Estimates for ideal, clean interfaces

Compound & Method & Remark & Work of separation [J/m²] \\
\hline
Ir(111) on top of CaCl$_2$(010) & ML-r²SCAN+rVV10 & this method failed a lab check: work of separation & 0.7 \\
ScNi$_2$(111) on top of WC(11-20) & ML-r²SCAN+rVV10 & - & 4.3 \\